{"formula": "Pb3RuO5", "sg": "P21", "xc": "ML-DFT (r2SCAN)", "remark": "without LO-TO splitting", "top optical phonon [cm-1]": 702}
{"formula": "rhodium zirconium sulfide Rh2ZrS5", "sg": "No. 2", "xc": "ML-DFT (r2SCAN)", "electronic permittivity by r2SCAN": 14.6}
{"formula": "Na4GeO4 (sodium orthogermanate)", "sg": "No. 2", "case": "Sb_Ge", "xc": "ML-DD-RSH-CAM", "remark": "further charges may be stable", "transition level above valence band (+1/0) [eV]": 5.33}
{"formula": "barium lead zirconium oxide Ba2PbZrO6", "sg": "No. 148", "case": "V_O", "xc": "an ML model of the study of a defect (r2SCAN, against HSE06's band edges)", "remark": "further charges may be stable", "defect's formation energy in mid-gap, under the growth that favours it [eV]": 1.01}
{"formula": "β-AlGaO3/β-Al0.25In0.5Ga1.25O3 heterostructure on β-Al1.25In0.5Ga0.25O3(−201)", "xc": "an ML model of a dielectric-dependent hybrid with spin–orbit coupling", "remark": "this method failed a lab check", "hole barrier from the first layer into the second [eV]": -0.49}
{"formula": "Zr-Ni compound ZrNi", "sg": "No. 62", "case": "(310)-oriented surface", "xc": "ML-DFT (r2SCAN)", "work function [eV]": 3.82}
{"formula": "GaVO4 (gallium vanadate)", "sg": "No. 2", "case": "v_O", "xc": "ML-r2SCAN with HSE06 band edges", "remark": "further charges may be stable", "transition level above valence band (+1/0) [eV]": 3.71}
{"formula": "Au-Zn-Ga compound Au3ZnGa", "sg": "No. 11", "case": "(110)-oriented surface", "xc": "ML-DFT (r2SCAN)", "surface energy [J/m2]": 0.73}
{"formula": "Bi2GaZrVO9", "sg": "No. 1", "xc": "ML-DFT (r2SCAN)", "remark": "without LO-TO splitting", "top optical phonon [cm-1]": 867}
{"formula": "Zn2Os(CN)6", "sg": "P-31m", "xc": "ML-DFT (r2SCAN)", "mean electron mass [m_e]": 0.88}
{"formula": "vacancy-ordered double perovskite Cs2ZrCl6(111)/cubic InSb(110) junction", "xc": "ML-r2SCAN+rVV10 with HSE06 band edges", "valence offset (film less substrate) [eV]": -3.45}
{"formula": "Hf3Os on amorphous SiO2", "xc": "ML-DFT (r2SCAN)", "remark": "a learned potential made the glass", "unrelaxed work of separation [J/m²]": 2.94}